interface between LaZr and a-Al₂O₃, interfacial oxygen 4.5 nm⁻²; ML-r2SCAN (remark: a learned potential made the glass); work of adhesion Wad for rigid separation: 2.9 J m⁻²
interface between crystalline MoTi and a-Al₂O₃, interfacial oxygen 4.5 nm⁻²; ML-r2SCAN (remark: a learned potential made the glass); work of adhesion Wad for rigid separation: 2.6 J m⁻²
interface between Ga₃Ta and a-HfSiO₄; ML-r2SCAN (remark: a learned potential made the glass); work of adhesion Wad for rigid separation: 0.4 J m⁻²
interface between Pt₃Tc and a-HfO₂; ML-r2SCAN (remark: a learned potential made the glass); work of adhesion Wad for rigid separation: 1.9 J m⁻²
interface between crystalline W₃Mo and a-ZrO₂, interfacial oxygen 7 nm⁻²; ML-r2SCAN (remark: a learned potential made the glass); work of adhesion Wad for rigid separation: 3.0 J m⁻²
interface between largely disordered LuPt and a-HfO₂; ML-r2SCAN (remark: a learned potential made the glass); work of adhesion Wad for rigid separation: 3.8 J m⁻²
interface between Ni₃In and a-SiO₂; ML-r2SCAN (remark: a learned potential made the glass); work of adhesion Wad for rigid separation: 0.2 J m⁻²
PtOs on amorphous Al2O3; ML-r2SCAN (remark: a learned potential made the glass); work of adhesion Wad for rigid separation: 1.4 J m⁻²
interface between Rh₃Ta and a-HfO₂; ML-r2SCAN (remark: a learned potential made the glass); work of adhesion Wad for rigid separation: 2.1 J m⁻²
crystalline AuAlN2 on amorphous Al2O3; ML-r2SCAN (remark: a learned potential made the glass); work of adhesion Wad for rigid separation: 1.9 J m⁻²
interface between MoPb₃ and a-ZrO₂; ML-r2SCAN (remark: a learned potential made the glass); work of adhesion Wad for rigid separation: 0.3 J m⁻²
MoRh on amorphous SiO2; ML-r2SCAN (remark: a learned potential made the glass); work of adhesion Wad for rigid separation: 1.1 J m⁻²
interface between ZnSi₃ and a-HfO₂; ML-r2SCAN (remark: a learned potential made the glass); work of adhesion Wad for rigid separation: 1.9 J m⁻²
interface between BaY and a-SiO₂; ML-r2SCAN (remark: a learned potential made the glass); work of adhesion Wad for rigid separation: 2.9 J m⁻²
interface between Be₃In and a-ZrO₂; ML-r2SCAN (remark: a learned potential made the glass); work of adhesion Wad for rigid separation: 2.6 J m⁻²
interface between RuW and a-ZrO₂; ML-r2SCAN (remark: a learned potential made the glass); work of adhesion Wad for rigid separation: 2.6 J m⁻²
crystalline Mo3TaC4 on amorphous HfO2; ML-r2SCAN (remark: a learned potential made the glass); work of adhesion Wad for rigid separation: 1.5 J m⁻²
Sn3Hf on amorphous HfO2; ML-r2SCAN (remark: a learned potential made the glass); work of adhesion Wad for rigid separation: 1.1 J m⁻²
largely disordered Ti3Al on amorphous ZrO2; ML-r2SCAN (remark: a learned potential made the glass); work of adhesion Wad for rigid separation: 4.4 J m⁻²
interface between ZnGa and a-HfO₂; ML-r2SCAN (remark: a learned potential made the glass); work of adhesion Wad for rigid separation: 0.9 J m⁻²
interface between crystalline TaMoC₂ and a-HfSiO₄, interfacial oxygen 7 nm⁻²; ML-r2SCAN (remark: a learned potential made the glass); work of adhesion Wad for rigid separation: 1.3 J m⁻²
interface between crystalline NbTc and a-ZrO₂, interfacial oxygen 7 nm⁻²; ML-r2SCAN (remark: a learned potential made the glass); work of adhesion Wad for rigid separation: 3.0 J m⁻²
interface between Nb₃Sr and a-ZrO₂; ML-r2SCAN (remark: a learned potential made the glass); work of adhesion Wad for rigid separation: 2.8 J m⁻²
interface between Rh₃Lu and a-SiO₂; ML-r2SCAN (remark: a learned potential made the glass); work of adhesion Wad for rigid separation: 1.6 J m⁻²
interface between crystalline Cu₃Pd and a-Al₂O₃; ML-r2SCAN (remark: a learned potential made the glass); work of adhesion Wad for rigid separation: 0.9 J m⁻²
Zr3Co on amorphous ZrO2; ML-r2SCAN (remark: a learned potential made the glass); work of adhesion Wad for rigid separation: 3.9 J m⁻²
interface between crystalline Co₃In and a-HfSiO₄; ML-r2SCAN (remark: a learned potential made the glass); work of adhesion Wad for rigid separation: 0.5 J m⁻²
NbSb on amorphous HfSiO4; ML-r2SCAN (remark: a learned potential made the glass); work of adhesion Wad for rigid separation: 0.2 J m⁻²
interface between Ir₃Y and a-HfO₂; ML-r2SCAN (remark: a learned potential made the glass); work of adhesion Wad for rigid separation: 3.0 J m⁻²
interface between crystalline Ta₃V and a-HfO₂; ML-r2SCAN (remark: a learned potential made the glass); work of adhesion Wad for rigid separation: 3.4 J m⁻²
interface between crystalline Ti₃GaN₄ and a-HfO₂, interfacial oxygen 7 nm⁻²; ML-r2SCAN (remark: a learned potential made the glass); work of adhesion Wad for rigid separation: 4.6 J m⁻²
interface between TaPt and a-Al₂O₃; ML-r2SCAN (remark: a learned potential made the glass); work of adhesion Wad for rigid separation: 2.4 J m⁻²